Estimates for ideal, clean interfaces

compound & functional & remark & work of separation [J/m²] \\
\hline
copper (100)/magnesium germanide (110) junction & ML-r2SCAN+rVV10 & this method failed a lab check: work of separation & 2.27 \\
C2/m Hf2Te(001) on P-3m1 Er2O2Se(01-11) & ML-r2SCAN+rVV10 & this method failed a lab check: work of separation & 1.42 \\